Crystal & Functional & Remark & Interfacial work of separation [J m-2] \\
\hline
Pbcn W2C(101) on Pa-3 SrN2O6(110) & ML-r2SCAN+rVV10 & this method failed a lab check & 3.05 \\
Pmn21 TaIrTe4(001) on Fd-3m MgSc2S4(110) & ML-r2SCAN+rVV10 & this method failed a lab check & 0.29 \\
P-4m2 AlInP2(100) [zincblende (110)] on Fm-3m Cu(111), fit 2 & ML-r2SCAN+rVV10 & this method failed a lab check & 2.07 \\
cubic Ir(100) on an orthorhombic SrCO$_{3}$(100) substrate & ML-r2SCAN+rVV10 & this method failed a lab check & 0.88 \\
cubic TaIr$_{3}$(100) on a monoclinic LuNbO$_{4}$(010) substrate & ML-r2SCAN+rVV10 & this method failed a lab check & 2.18 \\
rhombohedral Ni$_{3}$Se$_{2}$(10-11) on a hexagonal CdSe(11-20) substrate & ML-r2SCAN+rVV10 & this method failed a lab check & 0.53 \\
cubic VN(100) on a cubic BP(110) substrate & ML-r2SCAN+rVV10 & this method failed a lab check & 1.18 \\
antifluorite Rh$_{2}$P(100) on a cubic ZnGa$_{2}$O$_{4}$(100) substrate & ML-r2SCAN+rVV10 & this method failed a lab check & 2.51 \\
orthorhombic TiSi(110) on a tetragonal SnO$_{2}$(100) substrate & ML-r2SCAN+rVV10 & this method failed a lab check & 2.58 \\
hexagonal CdSe(10-10) on an emplectite BiCuS$_{2}$(100) substrate & ML-r2SCAN+rVV10 & this method failed a lab check & 0.48 \\
tetragonal Ba$_{3}$SiO$_{5}$(112) on a kesterite Cu$_{2}$ZnSnS$_{4}$(100) substrate & ML-r2SCAN+rVV10 & this method failed a lab check & 0.75 \\
R-3m RbSmSe2(10-11) on R-3m CdCN2(01-12), fit 2 & ML-r2SCAN+rVV10 & this method failed a lab check & 0.43 \\
trigonal Ti$_{2}$O(01-11) on a cubic Nb$_{3}$Ge(100) substrate & ML-r2SCAN+rVV10 & this method failed a lab check & 3.46 \\
Pm-3m CoAl(110) on P-4m2 InGaP2(100) [zincblende (110)] & ML-r2SCAN+rVV10 & this method failed a lab check & 2.22 \\
P4/mmm NbIr(110) on P-31m BaSb2O6(11-20) & ML-r2SCAN+rVV10 & this method failed a lab check & 3.67 \\
Fm-3m GeTe(110) on P21/c SrBiO3(011) & ML-r2SCAN+rVV10 & this method failed a lab check & 1.25 \\
Cmcm ZrGe2(010) on Fm-3m Cu(111) & ML-r2SCAN+rVV10 & this method failed a lab check & 2.87 \\
C15 YPt$_{2}$(110) on a bcc Cs(110) substrate & ML-r2SCAN+rVV10 & this method failed a lab check & 1.12 \\
bcc Nb(110) on an anti-ThCr2Si2-type Gd$_{2}$BiO$_{2}$(001) substrate & ML-r2SCAN+rVV10 & this method failed a lab check & 2.87 \\
Pnma BaCu2S2(001) on Pm-3m BaZrO3(100) & ML-r2SCAN+rVV10 & this method failed a lab check & 1.35 \\
trigonal SrMg$_{2}$Bi$_{2}$(10-11) on a rhombohedral Ba$_{3}$As$_{2}$O$_{8}$(01-12) substrate & ML-r2SCAN+rVV10 & this method failed a lab check & 0.71 \\
tetragonal AlGaAs$_{2}$(112) [zincblende (110)] on a monoclinic Lu$_{2}$WO$_{6}$(001) substrate & ML-r2SCAN+rVV10 & this method failed a lab check & 1.30 \\
hexagonal BeO(10-10) on an orthorhombic Ca$_{2}$SiO$_{4}$(100) substrate & ML-r2SCAN+rVV10 & this method failed a lab check & 1.18 \\
monoclinic Nb$_{2}$O$_{5}$(100) on a cubic CsHgF$_{3}$(110) substrate & ML-r2SCAN+rVV10 & this method failed a lab check & 1.00 \\
hexagonal Ta$_{2}$GaC(0001) on an orthorhombic YAlO$_{3}$(001) substrate & ML-r2SCAN+rVV10 & this method failed a lab check & 2.31 \\
cubic TaC(100) on a cubic CdTe(110) substrate & ML-r2SCAN+rVV10 & this method failed a lab check & 0.61 \\
cubic Nb$_{3}$Ge(111) on a monoclinic Ga$_{2}$O$_{3}$(100) substrate & ML-r2SCAN+rVV10 & this method failed a lab check & 1.86 \\
Im-3m Li(110) on P63/mmc MoTe2(0001) & ML-r2SCAN+rVV10 & this method failed a lab check & 0.75 \\
fcc Ag(111) on a half-Heusler VFeSb(110) substrate & ML-r2SCAN+rVV10 & this method failed a lab check & 2.14 \\
Fm-3m TiC(100) on P21/m Zn3Mo2O9(001) & ML-r2SCAN+rVV10 & this method failed a lab check & 1.04 \\
cubic NaBr(110) on a monoclinic Zn$_{3}$Mo$_{2}$O$_{9}$(10-2) substrate & ML-r2SCAN+rVV10 & this method failed a lab check & 0.54 \\
hexagonal Cd(10-11) on a cubic CaS(100) substrate & ML-r2SCAN+rVV10 & this method failed a lab check & 0.57 \\